# Neural-network predictions for possibly hypothetical materials

Formula; Space group; System; Theory; Remark; Result
Ga0.9Y0.1O1.5/Ge interface; -; -; ML-r2SCAN with hybrid band edges; "a learned potential made the glass; this method failed a lab check"; electron barrier 0.58 eV
a-Hf31.2Si2.7O62.8N3.3; -; -; ML-r2SCAN+rVV10; a learned potential made the glass; Young's modulus 147 GPa
Al(111)/GdGaO3(100) junction; -; -; ML-r2SCAN+rVV10; this method failed a lab check; work of separation 1.52 J/m²
Ta4MnAl7; R-3m; (0001) surface; ML-r2SCAN meta-GGA; -; work function 4.19 eV
Bi2Hg3S2Cl8; C2/m; -; ML-r2SCAN+rVV10; -; energy of formation -0.95 eV per atom
Au3P11; Cm; neutral Au vacancy, Au-rich; ML-r2SCAN meta-GGA; -; defect formation energy 0.66 eV
Hf2PdAs(130) surface; P4/m; -; ML-r2SCAN meta-GGA; -; work function 3.95 eV
two-layer NbS2Br2 slab; -; -; ML-r2SCAN+rVV10; this method failed a lab check; work of separation 0.224 J/m²
K2ThCl6; Cm; -; ML-GW (G0W0@HSE06); -; predicted band gap 8.36 eV
ordered In0.5Ga0.5Se; Fm-3m; -; ML-PBEsol with spin–orbit coupling; -; resistivity at 300 K 54 μΩ cm
Ag2BI2F7; P21/c; -; ML-HSE06 hybrid DFT; -; predicted band gap 2.08 eV
Al5C3N; P63mc; V_Al migration, ion charge: 3, path: the easiest; ML-r2SCAN on a learned potential's paths; -; migration barrier 1.44 eV
ScY2N3; Cc; native yttrium interstitial; ML-r2SCAN with HSE06 band edges; further charges may be stable; transition level above valence band (+1/0) 1.28 eV
Pb6B10O21; P-1; -; ML-r2SCAN meta-GGA; -; electronic permittivity by r2SCAN 3.64
ScMnAsO(001) surface; P4/nmm; from the bulk band edges; ML-HSE06 hybrid DFT; -; ionization potential 5.23 eV
AlInP2(100) [zincblende (110)] covered by YGa2(0001); -; -; ML-r2SCAN+rVV10 with HSE06 band edges; this method failed a lab check; electron barrier 0.97 eV
Ga2C(001) surface; P-1; -; ML-r2SCAN meta-GGA; -; surface energy 0.64 J/m²
amorphous B71Al29 oxide; -; -; ML-r2SCAN meta-GGA; a learned potential made the glass; static dielectric constant 4.48
4H SiC(10-10)/AgAlS2(110) junction; -; -; ML-r2SCAN+rVV10; this method failed a lab check; work of separation 1.76 J/m²
LiIrO2; R3m; -; ML-r2SCAN meta-GGA; -; static permittivity 18.1
two-layer Zn2In2Se5 slab; -; -; ML-r2SCAN+rVV10; this method failed a lab check; work of separation 0.379 J/m²
Ga4P2O9; Pbam; -; ML-r2SCAN meta-GGA; without LO-TO splitting; top optical phonon 1138 cm⁻¹
Ru2IrO7(100) surface; P21/c; -; ML-r2SCAN+rVV10; -; work function 6.61 eV
BaTaAl; P-62m; -; ML-r2SCAN meta-GGA; -; plasma frequency 2.33 eV
amorphous Ga13Si4Se83; -; -; an ML model of a learned potential; -; density 4.14 g/cm³
CaIr3Ge; P4mm; -; ML-r2SCAN meta-GGA; -; shear modulus 70 GPa
pyrite PtN2; -; tellurium incorporated on the nitrogen sublattice; ML-r2SCAN with HSE06 band edges; further charges may be stable; transition level above valence band (+1/0) 2.24 eV
CuMnO3; R-3; -; ML-PBEsol+U; -; electronic permittivity 12.3
Li2BiAlTe4(110) surface; I-4; -; an ML model of the study of adsorption in HSE06 (starting from r2SCAN's structures); -; adsorption energy of CO by HSE06 -0.40 eV
ZnCN2; I-42d; hafnium incorporated on the zinc sublattice; ML-r2SCAN with HSE06 band edges; further charges may be stable; transition level above valence band (0/-1) 4.05 eV
monolayer SnS2 on ZrN(100); -; -; ML-r2SCAN+rVV10; -; unrelaxed work of separation 2.96 J/m²
AlPO4(10−12) (berlinite type)–Ir(001) interface; -; -; ML-r2SCAN+rVV10 with HSE06 band edges; -; electron barrier 3.45 eV